ML-r2SCAN predicts that amorphous arsenic-selenium-sulfur (8 at.% As, 59 at.% Se and 33 at.% S) (remark: a learned potential made the glass) has a zero-frequency dielectric constant of 7.0.
an ML model of a learned potential predicts that amorphous As17Ge15Si8S57Se3 has a mass density of 2.6 g cm⁻³.
ML-r2SCAN predicts that Ca₃FeTl (R3m) has a modulus of rigidity (G) of 15 GPa.
ML-PBEsol+SOC predicts that LaY₇ZrCd₃ (C2) has an intrinsic resistivity at 300 K of 177 μΩ cm.
ML-DD-RSH-CAM gives a La dopant on a Ba site in BaO (Fm-3m) (remark: further charges may be stable) a donor level (1+/0) above Ev of 4.6 eV.
ML-r²SCAN with HSE06's shift gives amorphous Pb₂₅.₆Hf₂₀.₁O₃₁.₅N₂₂.₈ (remark: a learned potential made the glass; this method failed a lab check) a predicted band gap energy by the Tauc method of 2.5 eV.
ML-r2SCAN predicts that Ac₃La₃W₄N₁₂ (Cm) has a plasma energy ħω_p of 1.7 eV.
ML-r2SCAN gives the (001) surface of Mo4B11 (P-1) a surface energy per unit area of 2.5 J m-2.